None of the values below was calculated or measured; each is a machine-learned estimate of what the named method would yield. Some random noise has been added.

The ML-estimated HSE06 prediction for the defect-defect binding energy of β-Si3N4 containing O occupying one N site and an interstitial H atom as nearest neighbours (remark: all defects neutral) is 1.40 eV.
The predicted impurity-modified work of separation for an interface holding Cl impurities at 6.8e14 cm⁻² between Pb(111) and Ta-ended 211 MAX-type Ta2AlC(0001) (remark: this method has passed no lab check, and failed one on pairs that react), using ML-estimated r2SCAN+rVV10, is 0.51 J/m2.
The ML-estimated HSE06 pair stabilization energy (energy saved by combining two neutral defects into a neutral complex) for Sr on a host lattice site directly beside Y at a site normally held by Si in silicon is 2.71 eV.
For the interfacial work of separation for an overlayer of Ag(111) on rutile-type GeO2(101) with an amount of Zr equivalent to 2/3 ML at the buried interface (remark: not checked against measurements), the ML-estimated r2SCAN value is 1.65 J/m2.
The table lists the ML-estimated HSE06 binding energy for S at a site normally held by O and the Co_i defect side by side in ZrO2 (remark: all defects neutral) as -0.09 eV.
The ML-estimated r2SCAN+rVV10 value of the interfacial work of separation (both surfaces relaxed, impurity retained by the one that binds it more strongly) for the Sb(0001)/La2O3(0001) (A-type sesquioxide structure) interface after the addition of 3.3 atoms/nm² of O (remark: this method failed a lab check: a work of adhesion's change between two substrates) is about 0.6 J/m2.
Method: ML-estimated r2SCAN+rVV10; property: film-substrate work of separation (including relaxation, with the impurity remaining on the surface where it is more stable); structure: VSi-ended V3Si(001) (A15 structure) coated with Al3Sc(111), with 2.3e14 Cl atoms per square centimetre at the boundary (remark: this method has passed no lab check, and failed one on pairs that react); value: 1.5 J/m².
